Estimated by a model fitted to DFT

estimated HSE06 predicts that the Hf_Ga substitutional defect and C at a site normally held by Ga on neighbouring sites in wurtzite GaN has a binding energy (positive if they attract) (between neutral defects) of 0.73 eV.
surrogate HSE06 gives Lu at a site normally held by Ga and a vacancy on the Sb sublattice on neighbouring sites in zinc-blende GaSb a binding energy (positive if they attract) (between neutral defects) of 0.73 eV.
surrogate HSE06 gives Mo at a Ga site next to interstitial Ni in β-Ga2O3 a binding energy (positive if they attract) (Mo_Ga(0) + Ni_i(+1) → Mo_Ga–Ni_i(+1)) of 0.34 eV.
estimated HSE06 predicts that Cl on the As sublattice directly beside a single Sb atom replacing Ga in zinc-blende GaAs (remark: shallow levels aren't counted) has a transition level above valence band (+2/+1) of 1.11 eV.
ML-estimated HSE06 predicts that the Na-on-Zn substitution in the first coordination shell of interstitial F in wurtzite ZnO has a Fermi-level-dependent binding energy at mid-gap of 0.08 eV.
ML-predicted HSE06 gives vacancy-mediated Y diffusion in Sc2O3 (space group Ia-3) (bixbyite, on Sc's site, paired with a vacancy of Sc, charge -3) a migration energy of 2.75 eV.
ML-predicted HSE06 predicts that the O interstitial adjacent to one Cu atom in an interstitial position in monoclinic HfO2 has a Fermi-level-dependent binding energy at the host's own trapped hole's level of -1.27 eV.
ML-estimated HSE06 gives a vacancy of Zr next to interstitial Cr in HfZrO4 (space group Pc) (an ordered alloy) an energy gain upon v_Zr(-4) + Cr_i(+3) → v_Zr–Cr_i(-1) of 4.89 eV.